Surrogate-model predictions

{"formula": "W(110) [Im-3m] deposited on MgCl2(0001) [P-3m1]", "xc": "ML-predicted r2SCAN+rVV10", "remark": "this method failed a lab check: work of separation", "work of separation [J m⁻²]": 0.18}
{"formula": "Pbcn W2C(010) on P6/mmm SrAg5(11-21)", "xc": "ML-predicted r2SCAN+rVV10", "work of separation [J m⁻²]": 2.74}
{"formula": "NbB2(0001) [P6/mmm] deposited on Pd7Se4(010) [P2_12_12]", "xc": "ML-predicted r2SCAN+rVV10", "work of separation [J m⁻²]": 4.07}
{"formula": "FeCo(110) [Pm-3m] deposited on CsCl(110) [Pm-3m]", "xc": "ML-predicted r2SCAN+rVV10", "remark": "this method failed a lab check: work of separation", "work of separation [J m⁻²]": 0.5}
{"formula": "Ni3P(100) [I-4] deposited on Ir(111) [Fm-3m]", "xc": "ML-predicted r2SCAN+rVV10", "work of separation [J m⁻²]": 3.92}
{"formula": "CuBr(110) [F-43m] deposited on Cu2GeSe3(010) [Cc]", "xc": "ML-predicted r2SCAN+rVV10", "work of separation [J m⁻²]": 0.65}
{"formula": "Pnma NiGe(101) on Fm-3m PrH2(111)", "xc": "ML-predicted r2SCAN+rVV10", "work of separation [J m⁻²]": 2.14}
{"formula": "Pm-3n Nb3Au(100) on P-3m1 TiSe2(0001)", "xc": "ML-predicted r2SCAN+rVV10", "work of separation [J m⁻²]": 1.95}
{"formula": "Pnma Cr3C2(101) on R-3m PtCoO2(01-12)", "xc": "ML-predicted r2SCAN+rVV10", "work of separation [J m⁻²]": 3.35}
{"formula": "AgIn5Se8(001) [P-42m] deposited on SrZrO3(010) [Pnma]", "xc": "ML-predicted r2SCAN+rVV10", "work of separation [J m⁻²]": 0.66}
{"formula": "TiW(111) [Fd-3m] [bcc (111)] deposited on Ca4As2O(101) [I4/mmm]", "xc": "ML-predicted r2SCAN+rVV10", "remark": "this method failed a lab check: work of separation", "work of separation [J m⁻²]": 1.91}
{"formula": "LaRh(001) [Cmcm] deposited on IrO2(100) [P4_2/mnm]", "xc": "ML-predicted r2SCAN+rVV10", "work of separation [J m⁻²]": 3.5}
{"formula": "SrMg(100) [Pm-3m] deposited on Ge(111) [Fd-3m]", "xc": "ML-predicted r2SCAN+rVV10", "remark": "this method failed a lab check: work of separation", "work of separation [J m⁻²]": 2.1}
{"formula": "P-3m1 TiSe2(0001) on 6H SiC(0001)B", "xc": "ML-predicted r2SCAN+rVV10", "remark": "this method failed a lab check: work of separation", "work of separation [J m⁻²]": 0.92}
{"formula": "ZrO2(001) [P4_2/nmc] deposited on Sr3GeO(010) [Pnma]", "xc": "ML-predicted r2SCAN+rVV10", "work of separation [J m⁻²]": 1.38}
{"formula": "Ta2Ni(110) [I4/mcm] deposited on LaBr3(11-20) [P6_3/m]", "xc": "ML-predicted r2SCAN+rVV10", "remark": "this method failed a lab check: work of separation", "work of separation [J m⁻²]": 1.08}